Properties predicted by machine learning.

With ML-r²SCAN, we obtain for Al2Ti3Hf2O13 (P31m) (remark: without LO-TO splitting) a top zone-centre optical mode of 849 1/cm. Calculations on Im-3m Na(110) on R-3m YOF(0001) with ML-r²SCAN+rVV10 with HSE06 band edges (remark: this method failed a lab check) yield an n-type barrier height of 1.15 eV. With ML-r²SCAN+rVV10 with HSE06 band edges, we obtain for Sn(100) on CaF2(110) (fluorite structure) an n-type barrier height of 4.35 eV. With ML-HSE06 + spin-orbit coupling, we obtain for a Ge₀.₁₈₇₅Si₀.₈₁₂₅/In₀.₃₇₅Al₀.₀₆₂₅Ga₀.₅₆₂₅P heterostructure, strained to Si (110) (remark: this method failed a lab check) a CBO (In₀.₃₇₅Al₀.₀₆₂₅Ga₀.₅₆₂₅P − Si₀.₈₁₂₅Ge₀.₁₈₇₅) of 0.27 eV. With ML-r²SCAN+rVV10 with HSE06 band edges, we obtain for α-MoB(001) deposited on cubic RuGe(100) (remark: this method failed a lab check) an n-type barrier height of 0.27 eV. Calculations on amorphous Ge80Si20 oxide with ML-r²SCAN+rVV10 (remark: a learned potential made the glass) yield a density of 3.34 g/cm3. With ML-r²SCAN+rVV10, we obtain for AtS2Br2 (P-1) a valence-band hole effective mass of 1.37 m0. With ML-HSE06, we obtain for Cl₆Cr₃Cs₃GeRbTe₆ (R3̄m, rhombohedral) an estimated band gap E_g of 0.36 eV. With ML-r²SCAN+rVV10 with HSE06 band edges, we obtain for an I_Se center in GePRb₃Se₇ (P1̄, triclinic) (in the growth that favours it most) (remark: further charges may be stable) an E_form (E_F at midgap) of 1.38 eV. Calculations on the P-AuBr(001)/tetragonal strontium molybdate (001) interface with ML-r²SCAN+rVV10 (remark: this method failed a lab check) yield an interface separation energy of 0.27 J/m^2. With ML-r²SCAN, we obtain for a neutral V_Ge center in Al₂GeS (Pna2₁, orthorhombic) (Ge-rich) a defect formation energy of 2.84 eV. Calculations on Al0.4375Ga0.5625As0.75P0.25/MgS0.875Se0.125 on AlAs0.5625P0.4375(001) with ML-HSE06 + spin-orbit coupling (remark: this method failed a lab check) yield a CBO (MgS₀.₈₇₅Se₀.₁₂₅ − Al₀.₄₃₇₅Ga₀.₅₆₂₅As₀.₇₅P₀.₂₅) of 0.06 eV. Calculations on osmium(0001) bonded to titanium monoboride (101) with ML-r²SCAN+rVV10 (remark: this method failed a lab check) yield a work of interfacial separation per unit area of 4.88 J/m^2. With ML-GGA-PBEsol, we obtain for the (101̄0) face of magnesium telluride (P6₃mc, hexagonal) an ionisation energy of 6.04 eV. Calculations on Cl₁₈Nb₆Tl₂V (R3̄, rhombohedral) with ML-r²SCAN+U (remark: without LO-TO splitting) yield a top zone-centre optical mode of 373 1/cm. With ML-r²SCAN+rVV10, we obtain for GaCl (C2/m) a bulk modulus K of 17.5 GPa.